Surrogate-model predictions

CuAu-I ordered InGaAs2, Lu_In–V_In, compositionally ordered alloy; surrogate HSE; pairing energy (positive = bound) for (Lu_In-V_In)⁰ formed from Lu_In⁰ + V_In⁰: 0.2 eV
wurtzite aluminium nitride, Mo_Al–N_i; ML-predicted HSE; pairing energy (positive = bound) for Fermi energy at the conduction band edge: 0.83 eV
diamond cubic Si [Fd-3m], C on Si's site next to interstitial vanadium (V, which isn't a vacancy); ML-estimated HSE; pairing energy (positive = bound) for (C_Si-vanadium_i)²⁺ formed from C_Si⁰ + vanadium_i²⁺: -0.03 eV
4H-carborundum, substitutional Sn impurity at the C site neighboring a substitutional vanadium impurity at the Si site; ML-HSE; pairing energy (positive = bound) for (Sn_C-vanadium_Si)⁻ formed from Sn_C⁰ + vanadium_Si⁻: 0.69 eV